Estimates, from a fitted model

Columns: ML-estimated refractive index; ML-estimated forbidden gap [eV]; ML-estimated thermal conductivity [W/mK]; ML-estimated zero-frequency dielectric constant; ML-estimated energy of formation [eV/atom]
Fe0.975Mn0.0175Zn0.0005Mg0.005Ca0.002CO3: 1.83, 3.39, 4.2, 8.1, -1.57
Na3MnAsCO7: 1.59, 3.79, 1.6, 7.9, -1.94
K2SeI6: 2.85, 1.32, 0.50, 10.0, -0.69
Mn3Sr5IO15: 2.29, 1.86, 1.8, 22.1, -2.41
CdCu2I4: 2.27, 2.80, 0.9, 6.9, -0.52
EuSmGe4N7: 2.39, 2.35, 6.7, 14.5, -0.69
Mn0.95Cd0.05O: 2.17, 3.60, 5.4, 20.4, -1.96
Pb2AgCl5: 2.15, 3.47, 0.38, 29.3, -1.09
K3AgFeCl6: 1.67, 2.85, 0.75, 6.6, -1.68
K2CuBr4H4O2: 1.72, 2.63, 1.0, 5.6, -1.20
NaAlC3O8: 1.53, 6.73, 2.2, 5.3, -2.00
LaSeBrO3: 1.93, 4.85, 1.6, 11.1, -2.26
Ba0.05Pb0.95S: 4.52, 0.59, 1.4, 203, -0.58
F15Na2RbSb2Sn: 1.40, 4.10, 1.1, 5.6, -2.63
TlNaF4: 1.52, 5.21, 1.7, 7.9, -2.30
AgKCl2: 1.73, 4.27, 0.9, 8.2, -1.44
CuSeO4: 1.87, 2.68, 3.1, 8.0, -0.82
Fe0.19Cr1.81O3: 2.50, 2.45, 10, 14.6, -2.30
N2H8ZnCl4: 1.61, 5.72, 1.1, 5.8, -0.80
Zn0.9071Hg0.0789Te0.755Sb0.259: 3.14, 1.28, 1.9, 12.6, -0.43
RbEuW2O8: 1.96, 4.01, 3.1, 12.6, -2.70
Ga2SiO5 (Pnnm, orthorhombic): 1.74, 6.53, 4.9, 8.3, -2.61
GdAlGaPO7: 1.76, 6.39, 2.5, 10.1, -3.09
TlIO4: 2.05, 3.59, 1.1, 13.9, -0.51
Sc0.99Y0.01PO4: 1.84, 7.05, 11, 10.2, -3.28
Cu3TiS4: 2.51, 1.74, 4.5, 7.2, -0.79
Tl2GeF6: 1.61, 5.55, 1.1, 14.1, -2.35
Cr3Mg2Na2O12: 1.90, 2.41, 3.1, 7.1, -2.12
Ba0.2Mg0.8F2: 1.41, 10.36, 3.2, 7.6, -3.94
K2SrC2O6: 1.56, 6.37, 1.4, 6.7, -2.23
Eu2GeO4: 1.97, 2.32, 3.0, 11.2, -2.87
Sc0.94V0.06N0.87O0.1: 2.86, 1.44, 9, 32.2, -2.21